Output of a DFT surrogate for real and hypothetical materials:

Task: estimate the ML-r2SCAN+rVV10 result for a Pm-3m LaB6(111)/Fddd TiSi2(010) junction (remark: this method failed a lab check).
Answer: separation work 1.9 J/m²

Task: estimate the ML-r2SCAN+rVV10 result for a P63/mmc La(0001)/P-3m1 CaMg2As2(0001) junction (remark: this method failed a lab check).
Answer: separation work 1.3 J/m²

Q: What does ML-r2SCAN+rVV10 give for a Pnma IrGe(011)/Pm-3m HoRh(100) junction, coincidence cell 4 (remark: this method failed a lab check)?
A: The separation work is 3.8 J/m².

Task: estimate the ML-r2SCAN+rVV10 result for P63cm YInO3(10-10) on I4/mmm Rb2CaH4(001) (remark: this method failed a lab check).
Answer: separation work 0.9 J/m²

Q: What does ML-r2SCAN+rVV10 give for a P6/mmm YGa2(10-11)/Pm-3m ScPt(110) junction (remark: this method failed a lab check)?
A: The separation work is 2.3 J/m².

Q: What does ML-r2SCAN+rVV10 give for a Pnma Co2Si(100)/P4/mbm Nb3B2(100) junction (remark: this method failed a lab check)?
A: The separation work is 5.9 J/m².

Task: estimate the ML-r2SCAN+rVV10 result for a Fm-3m BaS(100)/R-3m NaErS2(0001) junction (remark: this method failed a lab check).
Answer: separation work 0.5 J/m²

Task: estimate the ML-r2SCAN+rVV10 result for Fm-3m TiN(100) on P4/mmm Rb2PtCl4(001) (remark: this method failed a lab check).
Answer: separation work 0.2 J/m²

Q: What does ML-r2SCAN+rVV10 give for a P-3m1 Sc2C(0001)/Fm-3m LiI(111) junction (remark: this method failed a lab check)?
A: The separation work is 0.6 J/m².

Task: estimate the ML-r2SCAN+rVV10 result for a P213 CoSi(110)/F-43m ScPdSb(110) junction (remark: this method failed a lab check).
Answer: separation work 2.4 J/m²

Q: What does ML-r2SCAN+rVV10 give for a C2/c LiTa3O8(110)/F-43m ZnS(110) junction (remark: this method failed a lab check)?
A: The separation work is 0.5 J/m².

Q: What does ML-r2SCAN+rVV10 give for an Im-3m W(110)/P21/c Ba2TiO4(10-1) junction (remark: this method failed a lab check)?
A: The separation work is 1.5 J/m².

Q: What does ML-r2SCAN+rVV10 give for a P4132 Ta3Al2C(110)/F-43m CdSe(110) junction (remark: this method failed a lab check)?
A: The separation work is 1.8 J/m².

Q: What does ML-r2SCAN+rVV10 give for Pm-3n Nb3Te(100) on P63/mmc Mg(10-10) (remark: this method failed a lab check)?
A: The separation work is 2.2 J/m².

Task: estimate the ML-r2SCAN+rVV10 result for a P63/mmc TaS2(0001)/I4mm Pb2ZrTiO6(110) [perovskite (100)] junction (remark: this method failed a lab check).
Answer: separation work 0.6 J/m²

Q: What does ML-r2SCAN+rVV10 give for a Cmcm La3TaO7(110)/Pnma NiSi(001) junction (remark: this method failed a lab check)?
A: The separation work is 1.8 J/m².

Q: What does ML-r2SCAN+rVV10 give for an Im-3m Nb(110)/P-3m1 Ag2BaS2(0001) junction (remark: this method failed a lab check)?
A: The separation work is 2.2 J/m².

Q: What does ML-r2SCAN+rVV10 give for a P63/mmc GaSe(0001)/Fm-3m CaF2(111) junction (remark: this method failed a lab check)?
A: The separation work is 0.2 J/m².

Q: What does ML-r2SCAN+rVV10 give for a Fm-3m AcH2(111)/Fm-3m Au(111) junction, coincidence cell 2 (remark: this method failed a lab check)?
A: The separation work is 2.3 J/m².

Q: What does ML-r2SCAN+rVV10 give for Fddd RuAl2(001) on R-3m Sb(0001) (remark: this method failed a lab check)?
A: The separation work is 1.3 J/m².

Q: What does ML-r2SCAN+rVV10 give for a Fm-3m ZrN(100)/Pm-3m HoRh(110) junction (remark: this method failed a lab check)?
A: The separation work is 2.2 J/m².

Task: estimate the ML-r2SCAN+rVV10 result for a R-3m Bi2Te2Se(0001)/R-3m Sb(0001) junction (remark: this method failed a lab check).
Answer: separation work 0.3 J/m²

Task: estimate the ML-r2SCAN+rVV10 result for Cmc21 MoP2(010) on P42/mnm ZnF2(100) (remark: this method failed a lab check).
Answer: separation work 0.6 J/m²

Q: What does ML-r2SCAN+rVV10 give for a Pnma CaTiO3(010)/Fm-3m Cs2SnCl6(100) junction (remark: this method failed a lab check)?
A: The separation work is 0.3 J/m².